Approximate values from a learned model for known or invented materials (not first-principles results).

We ran ML-DFT-r2SCAN on Sr3ZnO4 (R-3c) (at 300 K) and found that its lattice component of thermal diffusivity is 1.52 mm²/s. We ran ML-r2SCAN+rVV10 on Cs2 Sn1 Te3 (Cmce) and found that its high-frequency edge of the phonon DOS is 206 cm^-1. When As2 Mg2 Ra1 (P2₁/c) is calculated with ML-GW (G0W0 from r2SCAN), the predicted direct band gap with SOC is 2.24 eV. We ran ML-DFT-r2SCAN on the (101) surface of KY2Ti2O5S2 (P4/mmm) and found that its direction-averaged surface stress (tensile positive) is 1.15 N/m. When Mn1 Ru1 Si1 Ti1 (F4̄3m) is calculated with ML-DFT-r2SCAN, the imaginary part of the dielectric function at 633 nm is 21.6. We ran ML-DFT-r2SCAN on Au1 Ga2 Ni4 Y1 (R3̄m) and found that its elastic modulus c11 is 218 GPa. When Cs3 F6 Gd1 (I4/m) is calculated with ML-DFT-r2SCAN, the E(lowest non-FM order) − E(FM) is 0 meV per magnetic atom. When LaDyAg2Se4 (R-3m) (at 300 K) is calculated with ML-r2SCAN+rVV10, the lattice component of thermal diffusivity is 0.44 mm²/s. We ran ML-r2SCAN shifted to the HSE06 gap on Cs3 H7 Mg2 (I4/mmm) and found that its α at 589 nm (direct transitions only) is 0.0 per μm. We ran ML-DFT-r2SCAN on Dy2 Ge4 Mg1 O12 (P1̄) and found that its v_m is 3.36 km/s. We ran ML-r2SCAN+rVV10 on Ga5 In5 Rh12 V2 (Cm) and found that its √⟨v_F²⟩ is 3.20 ×10⁵ m/s. We ran ML-DFT-r2SCAN on CrVS3 (R-3) and found that its m*_DOS,h is 3.27 mₑ. When Mn1 Sc4 Se7 (Cm) is calculated with ML-r2SCAN+rVV10, the predicted band-gap deformation potential dE_g/d ln V is 3.08 eV. When Ag2 Br2 Cl8 K2 Li5 Rb1 (P3) is calculated with ML-r2SCAN+rVV10, the m*_DOS,h is 7.1 mₑ. When Ga1 Mg1 O4 W1 (Imma) (at 300 kelvin) is calculated with ML-r2SCAN+U, the lattice part of the thermal conductivity along c is 27.4 W m⁻¹ K⁻¹. We ran ML-DFT-r2SCAN on Ga1 Hf1 Ni1 Ru1 (Pmmm) and found that its 550 nm reflectance is 47.7 %. When Ba2 O2 Sn1 Te2 (I4/mmm) is calculated with ML-DFT-r2SCAN, the vibrational Helmholtz energy A_vib at 298 K is -35 meV per atom. When the cubic LiBr(100)/monoclinic V₂O₅(001) heterojunction is calculated with ML-r2SCAN+rVV10 with HSE06 band edges, the conduction band offset (LiBr relative to V₂O₅) is 5.24 eV. When Bi4 S1 Te5 (Cm) is calculated with ML-r2SCAN shifted to the HSE06 gap, the photovoltaic efficiency limit of a 0.5 μm film from direct optical transitions is 17.4 %. We ran ML-DFT-r2SCAN on Au3 Cu2 Pd2 (C2/m) and found that its longitudinal wave velocity is 3.80 km/s. We ran ML-DFT-r2SCAN on Sr2Pt8Si (Amm2) and found that its elastic modulus c33 is 258 GPa. We ran ML-r2SCAN+rVV10 on R-3m Th3N4(0001) on Fd-3m Ge(110) and found that its interfacial dipole is -1.18 eV. We ran ML-DFT-r2SCAN on Au7 B22 Li1 P2 (Cm) and found that its Poisson's ratio σ is 0.274. We ran ML-DFT-r2SCAN on Zn(NO3)2 (Pa-3) and found that its tensile modulus is 37.6 GPa. We ran ML-DFT-r2SCAN on Y4AlCo4AgRu2W2 (C2) and found that its imaginary part of the interband dielectric function at 1.5 eV is 31.2. When Cs3Fe2Br3Cl4 (Imm2) is calculated with ML-r2SCAN+rVV10, the atomisation energy per atom is 3.47 eV/atom. We ran ML-r2SCAN with HSE06 band edges on phosphorus-site oxygen (OP) in As1 Ge2 P3 Zn2 (C2) (in the growth environment that most promotes this defect) (remark: further charges may be stable) and found that its energy of formation for net charge -1 with the electron chemical potential at the VBM is 2.79 eV. When Fe1 O32 Ti15 (I4̄m2) is calculated with ML-r2SCAN+U, the elastic modulus c13 is 133 GPa. We ran ML-DFT-HSE06 on C₁₀H₈Cl₂CuN₂ (P1̄) and found that its predicted E_g (direct) is 3.12 eV. When As1 Ba2 Mg1 P1 (Cmc2₁) is calculated with ML-r2SCAN+rVV10 and r2SCAN, the h⁺ polaron eff. mass is 0.73 mₑ. When Hf2PtGe2 (C2/m) is calculated with ML-DFT-r2SCAN, the imaginary part of the interband dielectric function at 0.5 eV is 51. We ran ML-r2SCAN with HSE06 band edges on calcium-site lithium (LiCa) in Aurivillius-phase CaBi₂Ta₂O₉ (Cmc2₁) (in the growth environment that most promotes this defect) (remark: further charges may be stable) and found that its energy of formation for net charge -1 with the electron chemical potential at the VBM is 2.39 eV.